Q: What does ML-r2SCAN give for a-SiO2/(Nb,Y)Ox/a-HfO2 (Nb:Y = 75:25 in the interlayer) (remark: a learned potential made the glass; this method failed a lab check; the HfO2 is largely crystalline)?
A: The shift in threshold voltage is -0.183 V.

Q: What does ML-r2SCAN with HSE06's shift give for melt-quenched amorphous (Te0.58Ge0.24Zr0.18)O2 (remark: a learned potential made the glass; this method failed a lab check)?
A: The predicted optical gap E_opt from Tauc extrapolation is 3.84 eV.